Machine-learning estimates for real and hypothetical materials (not calculations)

Mg3SeO6 (space group R-3, rhombohedral); ML-DFT (r2SCAN); phonon contribution to the Helmholtz free energy (T = 100 K): 78.9 meV per atom